Surrogate-model predictions

According to ML-predicted r²SCAN+rVV10, Fm-3m HoN(100) on P4/nmm Bi2OS2(001) has an ideal work of separation of 0.7 J m-2.
According to ML-predicted r²SCAN+rVV10, the YPt2(110)/Na2O(110) interface (remark: this method failed a lab check: work of separation) has an ideal work of separation of 2 J m-2.
At the ML-predicted r²SCAN+rVV10 level, the LuRh2(100)/Ba2Nb5O9(001) interface shows an ideal work of separation of 2.1 J m-2.
According to ML-predicted r²SCAN+rVV10, the YSF(0001)/NaHoS2(0001) interface has an ideal work of separation of 1.1 J m-2.
According to ML-predicted r²SCAN+rVV10, the Bi(0001)/NbPd3(001) interface has an ideal work of separation of 1.5 J m-2.
According to ML-predicted r²SCAN+rVV10, the Be(10-11)/monoclinic Ga2O3(100) interface (remark: this method failed a lab check: work of separation) has an ideal work of separation of 0.9 J m-2.
At the ML-predicted r²SCAN+rVV10 level, the Ba2NF(10-14)/SrP(10-10) interface shows an ideal work of separation of 1 J m-2.
According to ML-predicted r²SCAN+rVV10, the hexagonal ZnS(0001)A/CaF2(111) interface has an ideal work of separation of 0.3 J m-2.
At the ML-predicted r²SCAN+rVV10 level, the LaTe(100)/Ta5B6(010) interface shows an ideal work of separation of 2.4 J m-2.
At the ML-predicted r²SCAN+rVV10 level, Fm-3m Cs2SnCl6(111) on P63mc CdSe(10-10) shows an ideal work of separation of 0.2 J m-2.
According to ML-predicted r²SCAN+rVV10, Pm-3n Cr3Si(110) on Fm-3m Rb2Se(110) (remark: this method failed a lab check: work of separation) has an ideal work of separation of 1 J m-2.
According to ML-predicted r²SCAN+rVV10, Ce(111) on a CaO(001) substrate (remark: this method failed a lab check: a work of adhesion's change between two substrates) has an ideal work of separation of 1 J m-2.